Estimated by a model fitted to DFT

bcc Ta(110) on an orthorhombic PtGe(001) substrate; surrogate r2SCAN+rVV10; work of separation: 3.9 J/m²